Surrogate-model predictions

surrogate HSE06 gives an iron–chlorine defect pair (Feᵢ–Cl_C) in 4H-silicon carbide an E_bind (neutral pair from neutral constituents, positive means attraction) of 1.04 eV.
surrogate HSE06 gives a hydrogen–zirconium defect pair (Hᵢ–Zr_Hf) in m-hafnia an E_bind (Zr_Hf⁰ + Hᵢ¹⁻ → (Zr_Hf-Hᵢ)¹⁻, positive means attraction) of 0.11 eV.